# Values estimated by a neural network for real and hypothetical materials (not calculations)

When Li2ZnTiO4 (I-42m) is calculated with ML-r²SCAN, the shear modulus μ is 39 GPa.

We ran ML-r2SCAN+U on CuF₆PdZn (C2/c, #15) and found that its shear modulus μ is 23 GPa.

We ran ML-r²SCAN on F₂HfMgO₂ (Cmmm, #65) and found that its shear modulus μ is 74 GPa.

When AlF₂₆InLa₆Rb₂ (P4/mmm, #123) is calculated with ML-r2SCAN+rVV10, the shear modulus μ is 31 GPa.